Estimated by a model fitted to DFT

Calculations on substitutional Mn on the In sublattice next to interstitial P in zinc-blende InP with ML-HSE06 yield an association energy for Mn_In(0) + P_i(+2) → Mn_In–P_i(+2) of 1.42 eV.
Calculations on the Na_Hf-Na_i complex in m-HfO2 with surrogate HSE06 yield a binding energy evaluated at the host's own trapped hole's level of 0.16 eV.
With surrogate HSE06, we obtain for tin at a silicon site beside a Pt_C substitution in 4H-SiC an energy released by the reaction Pt_C(+3) + Sn_Si(0) → Pt_C–Sn_Si(+3) of 0.36 eV.
Calculations on a single O vacancy in the first coordination shell of Ca at a site normally held by Ge in rutile GeO2 with ML-estimated HSE06 yield a binding energy (positive if they attract) (Ca_Ge(-2) + v_O(0) → Ca_Ge–v_O(-2)) of 0.89 eV.
With ML-predicted HSE06, we obtain for Ca on Zn's site next to Ti on Zn's site in zinc-blende ZnSe a fixed-charge binding energy (q = +1) of 0.12 eV.
With ML-estimated HSE06, we obtain for the 1NN complex of a single Ta atom replacing Zr with a single As atom replacing O in baddeleyite (ZrO2) a binding energy of the pair in charge state 0 of 0.6 eV.
With ML-predicted HSE06, we obtain for a nearest-neighbor pair of interstitial F and Li in place of one Hf atom in HfZrO4 (space group Pc) (an ordered alloy) a binding energy at E_F = the host's own trapped hole's level of 1.15 eV.
Calculations on Te on the Se site next to a W atom at an interstitial site in 2H-WSe2 (space group P63/mmc) with ML-predicted HSE06 yield a binding energy associated with Te_Se(0) + W_i(+2) → Te_Se–W_i(+2) of -0.01 eV.
With estimated HSE06, we obtain for Mn at a Ga site next to Se at a N site in wurtzite GaN (space group P63mc) a binding energy with the Fermi level at mid-gap of 0.87 eV.
Calculations on Ba on Ga's site next to I on O's site in beta-Ga2O3 with ML-predicted HSE06 yield a binding energy with pair and constituents neutral of 3.75 eV.
Calculations on Zn at a site normally held by In paired with an empty In lattice site at nearest-neighbour distance in bixbyite In2O3 with surrogate HSE06 yield a pair binding energy (Zn_In(-1) + v_In(0) → Zn_In–v_In(-1)) of 0.5 eV.
With surrogate HSE06, we obtain for the first-neighbour pair formed by Al on the Ge sublattice and the F_i defect in zinc-blende SiGe (space group F-43m) (an ordered alloy) a charge-neutral pair binding energy of 1.8 eV.
With estimated HSE06, we obtain for C at an interstitial site and the Sc_C substitutional defect on neighbouring sites in C (space group Fd-3m) a binding energy of the pair in charge state +1 of 4.45 eV.
Calculations on the Cd_Hf-Zr_Hf pair in hafnon, HfSiO4 with surrogate HSE06 yield an energy gain upon Cd_Hf(-2) + Zr_Hf(0) → Cd_Hf–Zr_Hf(-2) of 0.08 eV.
With estimated HSE06, we obtain for Cu on Si's site next to interstitial F in α-quartz SiO2 (space group P3221) a fixed-charge binding energy (q = -3) of -0.83 eV.
Calculations on the Cl_i defect adjacent to interstitial F in c-Si with ML-predicted HSE06 yield a binding energy evaluated at the conduction band's bottom of 1.26 eV.
With ML-HSE06, we obtain for the Cl_i-Cu_i pair in Si2N2O (space group Cmc21) a binding energy (attraction positive) for Cl_i(-1) + Cu_i(-1) → Cl_i–Cu_i(-2) of 0.5 eV.
Calculations on vanadium at an interstitial site neighboring O at the F position in fluorite calcium fluoride with estimated DFT-HSE06 yield a complex binding energy for O_F⁻ + vanadiumᵢ⁰ ⇌ (O_F-vanadiumᵢ)⁻ (isolated defects minus complex) of 0.34 eV.
Calculations on Y on Al's site next to interstitial Co in θ-Al2O3 with ML-estimated HSE06 yield a binding energy of the neutral pair of 0.42 eV.
Calculations on the Al_Sr-N_i complex in tetragonal SrTiO3 with estimated HSE06 yield a complex binding energy for total charge +3 of 0.87 eV.
Calculations on K occupying one Mo site adjacent to Mg substituting for Mo in 2H-MoS2 (space group P63/mmc) with ML-predicted HSE06 yield a Fermi-level-dependent binding energy at mid-gap of 1.46 eV.
With ML-predicted HSE06, we obtain for Bi occupying one Ge site with Mn at an interstitial site as its nearest neighbour in diamond-cubic Ge (space group Fd-3m) a pair binding energy at total charge +2 of -0.09 eV.
With ML-estimated HSE06, we obtain for the In_W-Co_i complex in 2H-WS2 a binding energy (positive if they attract) (Fermi level at the conduction band's bottom) of 0.77 eV.
Calculations on F at a site normally held by O and Mn on the La sublattice side by side in rhombohedral LaAlO3 (space group R-3c) with ML-estimated HSE06 yield a neutral-state association energy of 3.65 eV.